# Estimates from a network trained on simulations for known or invented materials (not first-principles results)

We ran ML-r²SCAN+U on Fe5Cu6P6Se6O39 (Cc) and found that its m_h is 16.9 m_0.
We ran ML-r²SCAN on tetragonal SnCdInAgS4 (I-4) and found that its K_0 is 48.5 GPa.